Neural-network predictions:

[an ML model of the study of adsorption in HSE06 (starting from r²SCAN's structures)] Ca1 Ge1 Ni1 (Pnma), (021) face: adsorption energy E_ads of O at the HSE06 level = -1.11 eV
[an ML model of the study of adsorption in HSE06 (starting from r²SCAN+rVV10's structures)] Hg5 Se1 Te4 (I-4), (120) face: adsorption energy E_ads of S at the HSE06 level = 0.79 eV